Estimated by a model fitted to DFT

Formula & Method & Remark & Work of separation [J/m²] \\
\hline
Cu(110) deposited on CdZnTe$_{2}$(001) [zincblende (100)] & ML-predicted r2SCAN+rVV10 & this method failed a lab check: work of separation & 1.25 \\
V$_{8}$N(110) deposited on Cu$_{2}$ZnSiTe$_{4}$(001) & ML-predicted r2SCAN+rVV10 & this method failed a lab check: work of separation & 2.54 \\
CuAlS$_{2}$(110) deposited on ZrS$_{3}$(001) & ML-predicted r2SCAN+rVV10 & - & 0.34 \\
Fe$_{2}$B(001) deposited on La$_{2}$SiO$_{5}$(100) & ML-predicted r2SCAN+rVV10 & this method failed a lab check: work of separation & 1.3 \\
Pm-3m MgPd(111) on R-3m RbSmO2(10-14) & ML-predicted r2SCAN+rVV10 & this method failed a lab check: work of separation & 0.93 \\
Bi$_{3}$Se$_{4}$(0001) deposited on MoP(10$\bar{1}$0) & ML-predicted r2SCAN+rVV10 & - & 0.69 \\
P63/mmc Cr2AlC(0001) on Pnma NiGe(011) & ML-predicted r2SCAN+rVV10 & - & 3.64 \\
Mo$_{3}$B$_{2}$(110) deposited on NbSe$_{2}$(0001) & ML-predicted r2SCAN+rVV10 & - & 2.39 \\
Co$_{2}$MnGe(110) deposited on SrZnO$_{2}$(100) & ML-predicted r2SCAN+rVV10 & this method failed a lab check: work of separation & 1.32 \\
Pmmn Cu3Ge(001) on Fm-3m RbI(100) & ML-predicted r2SCAN+rVV10 & this method failed a lab check: work of separation & 0.39 \\
Fm-3m Rb2PtCl6(110) on Fm-3m Na2Se(110) & ML-predicted r2SCAN+rVV10 & - & 0.33 \\
TiSi(210) deposited on Ta(100) & ML-predicted r2SCAN+rVV10 & - & 3.62 \\
Fd-3m ScNi2(110) on Fm-3m Co2MnGa(110) & ML-predicted r2SCAN+rVV10 & - & 4.09 \\
Ir(001) coating on C-terminated Ti$_{3}$AlC(001) & ML-predicted r2SCAN+rVV10 & this method has passed no lab check, and failed one on pairs that react & 5.27 \\
AlTi$_{4}$N$_{3}$(0001) deposited on Rb$_{2}$Se(110) & ML-predicted r2SCAN+rVV10 & this method failed a lab check: work of separation & 1.03 \\
P63/mmc Nb2GaC(0001) on Pm-3m ScAl3(110) & ML-predicted r2SCAN+rVV10 & - & 3.5 \\
ZrH$_{2}$(101) deposited on Ca$_{3}$WO$_{6}$(001) & ML-predicted r2SCAN+rVV10 & this method failed a lab check: work of separation & 1.56 \\
Co$_{2}$Si(100) deposited on ScSi(010) & ML-predicted r2SCAN+rVV10 & - & 4.16 \\
BaAg$_{5}$(0001) deposited on Co$_{2}$AlSi$_{2}$(0001) & ML-predicted r2SCAN+rVV10 & - & 2 \\
P-6m2 WN(10-10) on Pm-3m YbIn(100) & ML-predicted r2SCAN+rVV10 & - & 2.23 \\
ZnTe(110) deposited on Cs$_{2}$ZrCl$_{6}$(110) & ML-predicted r2SCAN+rVV10 & - & 0.14 \\
P63/mmc Hf(10-11) on P63/mmc BN(0001) & ML-predicted r2SCAN+rVV10 & this method failed a lab check: work of separation & 0.41 \\
TiAlN$_{2}$(001) [rock salt (100)] deposited on Cr$_{2}$AlC(10$\bar{1}$0) & ML-predicted r2SCAN+rVV10 & - & 1.83 \\
Ag(111) coating on V-terminated SrVO$_{3}$(001) & ML-predicted r2SCAN+rVV10 & this method has passed no lab check, and failed one on pairs that react & 0.95 \\
TaRu(101) deposited on Ta$_{2}$C(01$\bar{1}$1) & ML-predicted r2SCAN+rVV10 & - & 4.25 \\
CaP(10$\bar{1}$0) deposited on ZnSe(110) & ML-predicted r2SCAN+rVV10 & - & 0.98 \\
Mo$_{2}$N(101) deposited on AlTi$_{4}$N$_{3}$(0001) & ML-predicted r2SCAN+rVV10 & - & 4.66 \\
ZrAl$_{3}$(001) deposited on V$_{3}$Si(100) & ML-predicted r2SCAN+rVV10 & - & 3.5 \\
P212121 BaGeO3(001) on P-3m1 SrMg2As2(10-11) & ML-predicted r2SCAN+rVV10 & - & 0.68 \\
Ta$_{2}$Ni(110) deposited on Ag$_{3}$AsS$_{3}$(11$\bar{2}$0) & ML-predicted r2SCAN+rVV10 & this method failed a lab check: work of separation & 3.16 \\
Pb(001) coating on AlF$_{3}$(01$\bar{1}$2) & ML-predicted r2SCAN+rVV10 & this method failed a lab check: a work of adhesion's change between two substrates & 0.25 \\
Pm-3m AuZn(110) on P4/mmm CoPt(001) & ML-predicted r2SCAN+rVV10 & - & 3.87 \\